Machine-learning estimates, not calculations

| Compound | Functional | Remark | Result |
|---|---|---|---|
| PtTe(0001)/MgTi<sub>2</sub>O<sub>5</sub>(001) interface | estimated r2SCAN+rVV10 | this method failed a lab check: work of separation | work of separation (WoS) 0.48 J/m^2 |
| Rh(001)/YAlO<sub>3</sub>(010) interface | estimated r2SCAN+rVV10 | this method failed a lab check: a work of adhesion's change between two substrates | interfacial cleavage energy 2.38 J/m^2 |
| F-43m InSb(110) on Immm Na2PtO2(010) | estimated r2SCAN+rVV10 | - | work of separation (WoS) 0.57 J/m^2 |
| CaZnF<sub>4</sub>(001)/NaF(100) interface | estimated r2SCAN+rVV10 | - | work of separation (WoS) 0.62 J/m^2 |
| Nb<sub>2</sub>AlC(0001)/MnTiO<sub>3</sub>(10-14) interface | estimated r2SCAN+rVV10 | this method failed a lab check: work of separation | work of separation (WoS) 2.79 J/m^2 |
| NdGa<sub>2</sub>(10-11)/AuSn(0001) interface | estimated r2SCAN+rVV10 | - | work of separation (WoS) 2.21 J/m^2 |
| Y<sub>5</sub>Ge<sub>3</sub>(10-10)/Ta<sub>2</sub>C(0001) interface | estimated r2SCAN+rVV10 | - | work of separation (WoS) 3.7 J/m^2 |
| 1T'-MoTe<sub>2</sub>(001)/Bi<sub>2</sub>Ru<sub>2</sub>O<sub>7</sub>(111) interface | estimated r2SCAN+rVV10 | - | work of separation (WoS) 0.98 J/m^2 |
| CoPt(001)/CaWO<sub>4</sub>(001) interface | estimated r2SCAN+rVV10 | this method failed a lab check: work of separation | work of separation (WoS) 1.42 J/m^2 |
| TaSi<sub>2</sub>(0001)/hexagonal CdSe(0001)A interface | estimated r2SCAN+rVV10 | this method failed a lab check: work of separation | work of separation (WoS) 1.22 J/m^2 |
| B<sub>13</sub>C<sub>2</sub>(0001)/Pd<sub>3</sub>Sn(100) interface | estimated r2SCAN+rVV10 | - | work of separation (WoS) 3.88 J/m^2 |
| I4/mmm SrGa4(112) on P4/nmm CaHBr(001) | estimated r2SCAN+rVV10 | this method failed a lab check: work of separation | work of separation (WoS) 0.25 J/m^2 |
| Os(0001)/NiGe(011) interface | estimated r2SCAN+rVV10 | this method has passed no lab check, and failed one on pairs that react | interfacial cleavage energy 3.06 J/m^2 |
| CuAu(101)/W<sub>5</sub>Si<sub>3</sub>(101) interface | estimated r2SCAN+rVV10 | this method has passed no lab check, and failed one on pairs that react | interfacial cleavage energy 3.16 J/m^2 |
| Mo<sub>5</sub>Si<sub>3</sub>(110)/Hf<sub>3</sub>Te<sub>2</sub>(001) interface | estimated r2SCAN+rVV10 | - | work of separation (WoS) 0.97 J/m^2 |
| Cr<sub>3</sub>C<sub>2</sub>(001)/ScAl<sub>3</sub>(100) interface | estimated r2SCAN+rVV10 | - | work of separation (WoS) 3.69 J/m^2 |